1. Co3 O6 Tl1 in #12: ML-DFT-r2SCAN direction-averaged coefficient of linear thermal expansion (CLTE) at room temperature 6 ppm/K
2. Ca1 Ge6 Rh4 in #121: ML-DFT-r2SCAN Drude plasma frequency 2.8 eV
3. La1 N6 Nb1 Ta2 in #62: ML-DFT-r2SCAN mh 1.0 m0
4. Zn3Mg4Ga in R-3m: ML-DFT-r2SCAN estimated bandgap energy 0.0 eV